Q: What does ML-r²SCANh give for monoclinic O6 Rh1 Sc3 (space group P2_1/m) (remark: without LO-TO splitting)?
A: The highest Γ-point phonon frequency is 695 1/cm.

Q: What does ML-r2SCAN give for Y3TlCr8Co (space group Imm2)?
A: The plasma frequency ω_p is 1.58 eV.

Q: What does ML-r²SCAN+rVV10 with HSE06 band edges give for the ruthenium(10-11)/single-layer gallium(II) sulfide junction (remark: this method failed a lab check)?
A: The n-SBH is 0.87 eV.

Q: What does ML-HSE06 give for Ag24IrP7Te32 (space group P1)?
A: The predicted E_g is 0.62 eV.

Q: What does ML-r2SCAN give for AuIr on amorphous ZrO2 (remark: a learned potential made the glass; this method failed a lab check)?
A: The Φ_m,eff is 4.80 eV.

Task: estimate the ML-r2SCAN result for a neutral O-site vacancy in cubic Ba1 In2 O4 (space group Fd-3m) (O-rich growth conditions).
Answer: ΔE_f 4.37 eV

Task: estimate the ML-r2SCAN result for orthorhombic Cs1 O5 Sc3 (space group Pmmm).
Answer: rigidity modulus 42.8 GPa

Q: What does ML-HSE06 give for tetragonal Ca2 N2 Ni1 (space group I4/mmm)?
A: The predicted E_g is 2.13 eV.

Q: What does ML-r2SCAN give for rhombohedral Cd1 Mg3 O16 Pd6 (space group R-3m)?
A: The rigidity modulus is 51 GPa.

Task: estimate the ML-r²SCAN+rVV10 result for rhombohedral Ba1 Te4 Y3 (space group R-3m).
Answer: K_0 56 GPa

Task: estimate the ML-r²SCAN+rVV10 with HSE06 band edges result for P42/nmc ZrO2(101) on F-43m AlP(100), fit 2.
Answer: barrier height for holes going from the film to the substrate -3.09 eV

Q: What does an ML model of a learned potential give for amorphous Ti78Re17Si5 oxide?
A: The density ρ is 4.37 g/cm³.

Q: What does ML-r²SCAN and r²SCAN+rVV10 give for ScAl2As3H2Se10 (space group Pm)?
A: The static dielectric constant κ is 10.3.

Task: estimate the ML model of a learned potential result for amorphous Sb8Ge6S73Te13.
Answer: density ρ 3.14 g/cm³

Q: What does ML-r²SCAN+rVV10 give for a neutral Si-site vacancy in orthorhombic S5 Sb2 Si1 (space group P2_12_12) (Si-rich growth conditions)?
A: The ΔE_f is 3.79 eV.

Task: estimate the ML-r²SCAN with HSE06 band edges result for a film of lanthanum monosilicide on aluminum nitride (10-10) (remark: this method failed a lab check).
Answer: n-SBH 2.43 eV

Q: What does ML-r2SCAN give for the Cu(Mg) alloy at 600 K?
A: The Gibbs free energy of grain boundary segregation is -0.46 eV.

Q: What does ML-RPBE give for the (110) surface of TaHg2Mg (space group P4/mmm)?
A: The E_ads(H) from RPBE is -0.41 eV.

Q: What does ML-r2SCAN give for Ca and Er on each other's sites in Ca3ErPd4 (space group Im-3m) (charge: 0)?
A: The energy cost of swapping two nearby atoms is -0.02 eV.

Q: What does ML-r2SCAN give for monoclinic K2 Li2 S4 Zr1 (space group C2/m)?
A: The formation energy per atom is -1.67 eV atom⁻¹.

Task: estimate the ML-r²SCAN with HSE06 band edges result for a N-on-O substitution in triclinic B1 Bi2 Ga3 O12 Y2 (space group P-1) (remark: further charges may be stable).
Answer: acceptor level (0/−) above E_v 1.38 eV

Task: estimate the ML-r2SCAN result for Ta67Bi17Ni16 glass (remark: a learned potential made the glass).
Answer: formation energy per atom (E_form) 0.17 eV atom⁻¹

Task: estimate the ML model of the study of adsorption in HSE06+D4 (starting from r²SCAN's structures) result for the (101) orthorhombic As2 Ba3 O1 surface (space group Pbam).
Answer: CO adsorption energy (HSE06+D4) -0.99 eV

Task: estimate the ML-r²SCAN+rVV10 result for monoclinic Mg1 O3 Sc2 Te1 (space group C2/c).
Answer: electron effective mass 1.20 m_e